These calculated values have been blurred a little, so none is exact

Within approximate HSE06, a pair made of a Ga vacancy and a Zn dopant on a Ga site in monoclinic Ga$_{2}$O$_{3}$ (remark: Zn_Ga–v_Ga(+1) can rearrange into a lower defect; the host may rearrange around Zn_Ga–v_Ga(+1); Zn_Ga–v_Ga can rearrange into a lower defect; v_Ga(+1) can rearrange into a lower defect; the host may rearrange around v_Ga(+1); v_Ga can rearrange into a lower defect) is found to have a binding energy (positive if they attract) (Zn_Ga(0) + v_Ga(+1) → Zn_Ga–v_Ga(+1)) of 0.66 eV. Within approximate HSE06, Ge on In's site next to N on O's site in bixbyite In2O3 (space group Ia-3) is found to have a binding energy (positive if they attract) (Ge_In(+1) + N_O(-1) → Ge_In–N_O(0)) of 0.95 eV.